These calculated values have been blurred a little, so none is exact.

Based on approximate r²SCAN+rVV10 with HSE06 band edges, the E_c(La2O3) - E_c(AlP) for trigonal La2O3(0001) on top of cubic AlP(111)A is estimated at 0.7 eV.
For P21/m HfSe3(001) on P-4m2 Ga2AsP(001) [zincblende (100)], we find the approximate r²SCAN+rVV10 with HSE06 band edges E_c(HfSe3) - E_c(Ga2AsP) to be about -1.60 eV.
If you need the E_c(Si3N4) - E_c(GdScO3) for hexagonal Si3N4(10-10) on top of perovskite GdScO3(001) (remark: 4f levels left out), approximate r²SCAN+rVV10 with HSE06 band edges gives about 0.88 eV.
The approximate r²SCAN+rVV10 with HSE06 band edges data give the E_c(BiSe2) - E_c(CaMg2Sb2) for monoclinic BiSe2(10-1) on top of trigonal CaMg2Sb2(0001) as -1.1 eV.
The approximate r²SCAN+rVV10 with HSE06 band edges E_c(LaScO3) - E_c(CuInSe2) for orthorhombic LaScO3(001) on top of tetragonal CuInSe2(110) is about 3.08 eV.
The E_c(GeSb2Te4) - E_c(MgTiO3) for R-3m GeSb2Te4(0001) on R-3 MgTiO3(0001), according to approximate r²SCAN+rVV10 with HSE06 band edges, is about -3.5 eV.
Approximate r²SCAN+rVV10 with HSE06 band edges E_c(GeF2) - E_c(Xe) for orthorhombic GeF2(011) on top of cubic Xe(110): about -1.4 eV.
If you need the E_c(ZnS) - E_c(K2PtS2) for cubic ZnS(110) on top of orthorhombic K2PtS2(011), approximate r²SCAN+rVV10 with HSE06 band edges gives -0.30 eV.
The table lists the approximate r²SCAN+rVV10 with HSE06 band edges E_c(B6O) - E_c(ZrO2) for α-B6O(01-12) on top of tetragonal ZrO2(100) as 0.51 eV.
This section concerns trigonal SnS2(0001) on top of β-Lu2Si2O7(010), whose E_c(SnS2) - E_c(Lu2Si2O7) in approximate r²SCAN+rVV10 with HSE06 band edges is -4.35 eV.
Approximate r²SCAN+rVV10 with HSE06 band edges | cubic SiGe(110) on top of monoclinic Cu2GeSe3(010) | E_c(SiGe) - E_c(Cu2GeSe3) | 0.87 eV
The approximate r²SCAN+rVV10 with HSE06 band edges E_c(Bi2O2Se) - E_c(AgSbF6) for tetragonal Bi2O2Se(103) on top of cubic AgSbF6(110) is about -0.67 eV.
